{"compound": "Pm-3n Mo3Ga(100) on C2/m Ca3V2O8(11-2)", "method": "ML-r2SCAN+rVV10", "remark": "this method failed a lab check", "W_sep [J m-2]": 1.69}
{"compound": "film of cubic ZrRu(110) on orthorhombic TiSi(210)", "method": "ML-r2SCAN+rVV10", "remark": "this method failed a lab check", "W_sep [J m-2]": 3.67}